Estimates for ideal, clean interfaces

With estimated r2SCAN+rVV10, we obtain for P63/mmc Tl(10-10) on Fm-3m Ni(100) a work of separation W_sep of 2.32 J m⁻².

Calculations on a Pnma Ni2Si(101)/Fm-3m GeTe(111) stack with estimated r2SCAN+rVV10 (remark: this method failed a lab check: work of separation) yield a work of separation W_sep of 1.64 J m⁻².